Properties predicted by machine learning.

Ag3TaS4 [#215], point defect W_Ta by ML-r2SCAN+rVV10 with HSE06 band edges (remark: further charges may be stable) → ε(+1/0) − Ev 1.23 eV
Ca4Zn5Co3B5Ru3 [#38] by ML-r²SCAN → ρ(300 K) 55 μΩ·cm
Ho2TeSe2 [#164], (0001) facet by ML-r²SCAN (remark: 4f levels left out) → valence band maximum below the vacuum level 6.27 eV
amorphous Ta49Ba35Si10Zr6 oxide by ML-r²SCAN (remark: a learned potential made the glass) → total dielectric constant (electronic + ionic) 14.4
a-Au–B–C–H (26 at.% Au, 26 at.% B, 10 at.% C and 38 at.% H, mass density 2.007 g cm⁻³) by ML-r2SCAN+rVV10 (remark: a learned potential made the glass) → energy of formation from the elements -0.03 eV per atom
La4Ge2Sb [#122] by ML-r²SCAN → plasma frequency 1.50 eV
a-TaTiSrOx (Ta:Ti:Sr = 71:21:8) by ML-r2SCAN+rVV10 (remark: a learned potential made the glass) → energy of formation from the elements -3.12 eV per atom
a-SnGeInZnOx (Sn:Ge:In:Zn = 51:24:16:9) by ML-r2SCAN+rVV10 (remark: a learned potential made the glass) → energy of formation from the elements -1.73 eV per atom
HfTiN [C2/m], (10-1) surface by ML-r²SCAN → work function 3.71 eV
In0.1875Ga0.8125As0.25P0.5625Sb0.1875/HgCdS (18.75% Hg) heterojunction, coherently strained to (110)-oriented InP by ML-HSE06 with spin–orbit coupling (remark: this method failed a lab check) → ΔEc (Hg0.1875Cd0.8125S relative to In0.1875Ga0.8125As0.25P0.5625Sb0.1875) -0.39 eV
cubic MgSe (100)/orthorhombic CaH2 (100) by ML-r2SCAN+rVV10 (remark: this method failed a lab check) → work of separation per unit area 0.80 J/m²
TmSc3Se6 [#11], point defect F_Se by ML-r2SCAN with HSE06 band edges (remark: further charges may be stable; 4f levels left out) → ε(+1/0) − Ev 1.10 eV
amorphous Hf55Zr26Zn19 oxide by ML-r²SCAN (remark: a learned potential made the glass) → total dielectric constant (electronic + ionic) 20.1
Cd3GeB2S2O14 [#129] by ML-r2SCAN+rVV10 → bulk modulus K 129 GPa
Ti2OsWO10 [Amm2] by ML-r²SCAN → ρ(300 K) 71 μΩ·cm
KTaO3/SrHfO3 heterojunction, coherently strained to (001)-oriented SrTiO3 by an ML model of a dielectric-dependent hybrid with spin–orbit coupling (remark: this method failed a lab check) → ΔEv (KTaO3 relative to SrHfO3) 0.08 eV
largely disordered CoIn on amorphous Al2O3 with 2 O/nm² between them by ML-r²SCAN (remark: a learned potential made the glass; this method failed a lab check) → effective work function 4.56 eV
Pd3Mg4 [#12], (10-1) facet by ML-r²SCAN → work function 3.79 eV
Nd4Pd6O19 [I23], (110) surface by ML-RPBE → E_ads(H) from RPBE -2.22 eV
monolayer phosphorene on Bi(01-12) by ML-r2SCAN+rVV10 with HSE06 band edges (remark: this method failed a lab check) → Ec − EF at the interface 0.48 eV
GaN (0001)/HfGa3 interface by ML-r2SCAN with HSE06 band edges (remark: this method failed a lab check) → Ec − EF at the interface 0.37 eV
LaAlTeO6 [#149], (2-1-12) facet by ML-r²SCAN → valence band maximum below the vacuum level 6.60 eV
MnGa2S4 [C2/c], (100) surface by ML-r²SCAN → valence band maximum below the vacuum level 5.96 eV
ZrCoRhIn [#216], (110) facet by ML-r²SCAN → work function 4.21 eV
Tl4Ga2O5 [#15] by ML-r2SCAN+U → G-modulus 12.8 GPa
Ba7Ru3O2 [#139], (100) facet by ML-RPBE → ΔE_OH* (RPBE) -1.65 eV
Y4SnP10 [Pm] by ML-HSE → predicted E_gap 0.07 eV
tetragonal Si3Ge (112) [diamond structure (110)]/fcc Cu (100), lattice match 3 by ML-r2SCAN+rVV10 (remark: this method failed a lab check) → work of separation per unit area 2.76 J/m²
a-YSiTaOx (Y:Si:Ta = 56:31:13) by ML-r2SCAN with HSE06's shift (remark: a learned potential made the glass; this method failed a lab check) → predicted optical band gap (Tauc) 5.44 eV
Ba4SrCaPd4 [P42/mmc] by ML-r²SCAN → G-modulus 12.9 GPa
TeIrICl [#217], (100) facet by ML-r2SCAN+rVV10 → surface energy 0.34 J/m²
double-layer RuOI2 by ML-r2SCAN+rVV10 (remark: this method failed a lab check) → separation energy per unit area 0.290 J/m²